Estimated by a model fitted to DFT

GaAs in F-43m, S migration by the interstitial mechanism, zinc-blende, charge -2
functional: ML-predicted r2SCAN meta-GGA
migration barrier: 1.06 eV